Predictions of a model fitted to DFT for real and hypothetical materials:

ML-DFT (r2SCAN) gives Tl8Sb8CSe8S7 (P4bm) a vibrational free energy (200 K) of -19 meV/atom.
ML-DFT (r2SCAN) gives Ho12HfIn3 (P4/mmm) a hydrostatic bulk modulus of 52 GPa.
ML-DFT (r2SCAN) gives Ba2Bi4Zn3Ge (P-4m2, No. 115) a formation energy with spin-orbit coupling of -0.4 eV/atom.
ML-DFT (r2SCAN) predicts that Sr2AgO2 (C2/m, No. 12) has an elastic constant (C13) of 39 GPa.